Learned estimates of DFT results for possibly hypothetical materials (not first-principles results).

ML-r2SCAN meta-GGA run on La2BiY (space group P4/mmm, No. 123) finished: bulk elastic modulus = 45.2 GPa
ML-r²SCAN+rVV10 run on (Hf4H8N10)Cl2·2H2O (space group P-1, No. 2) finished: bulk elastic modulus = 32.3 GPa
ML-r²SCAN+rVV10 run on Ba5Sn9Pt2O18 (space group P21/m, No. 11) finished: bulk elastic modulus = 56 GPa
ML-r²SCAN+U run on Mg7CrTa16O48 (space group C2/m, No. 12) finished: bulk elastic modulus = 174 GPa